Compound & Space group & Method & Result \\
\hline
Mg2Zn3Ni3Sn4Au & P3m1 & ML-r²SCAN, quasi-harmonic to first order & mean linear thermal expansion at 300 K by r2SCAN 16 10⁻⁶/K \\
Ta5Ge & P2/m & ML-r²SCAN, quasi-harmonic to first order & mean linear thermal expansion at 300 K by r2SCAN 7 10⁻⁶/K \\
ScTa2C3 & Immm & ML-r²SCAN, quasi-harmonic to first order & mean linear thermal expansion at 300 K by r2SCAN 6 10⁻⁶/K \\
CrB2 & Immm & ML-r²SCAN & mean linear thermal expansion at 300 K 6 ppm/K \\
MgZn2Hg3Te6 & Cc & ML-r²SCAN+rVV10, quasi-harmonic to first order & mean linear thermal expansion at 300 K by r2SCAN 6 10⁻⁶/K \\
PrCoSn2SeO7 & R-3c & ML-r²SCAN, quasi-harmonic to first order & mean linear thermal expansion at 300 K by r2SCAN 7 10⁻⁶/K \\
Y$_{2}$InCuSe$_{2}$S$_{2}$ & Pnma, no. 62 & ML-r²SCAN & mean linear thermal expansion at 300 K 15 ppm/K \\
CrO & Pmmn & ML-r²SCAN, quasi-harmonic to first order & mean linear thermal expansion at 300 K by r2SCAN 6 10⁻⁶/K \\
Ti$_{3}$Rh & Pm$\bar{3}$n, no. 223 & ML-r²SCAN & mean linear thermal expansion at 300 K 8 ppm/K \\
CaNi$_{4}$O$_{8}$ & R$\bar{3}$m, no. 166 & ML-r²SCAN+U & mean linear thermal expansion at 300 K 6 ppm/K \\
PtZrO4 & P21/m & ML-r²SCAN, quasi-harmonic to first order & mean linear thermal expansion at 300 K by r2SCAN 4 10⁻⁶/K \\
YLu$_{7}$Zr$_{6}$O$_{23}$ & I2$_{1}$2$_{1}$2$_{1}$, no. 24 & ML-r²SCAN+U & mean linear thermal expansion at 300 K 7 ppm/K \\
Ta$_{3}$HfC & Pm$\bar{3}$m, no. 221 & ML-r²SCAN, quasi-harmonic to first order & mean linear thermal expansion at 300 K by r2SCAN 5 10⁻⁶/K \\
Nd$_{3}$Th$_{3}$PaO$_{13}$ & R3, no. 146 & ML-r²SCAN, quasi-harmonic to first order & mean linear thermal expansion at 300 K by r2SCAN 9 10⁻⁶/K \\
MgZrO$_{3}$ & R3c, no. 161 & ML-r²SCAN, quasi-harmonic to first order & mean linear thermal expansion at 300 K by r2SCAN 8 10⁻⁶/K \\
Sc6PbS4 & P-3 & ML-r²SCAN, quasi-harmonic to first order & mean linear thermal expansion at 300 K by r2SCAN 12 10⁻⁶/K \\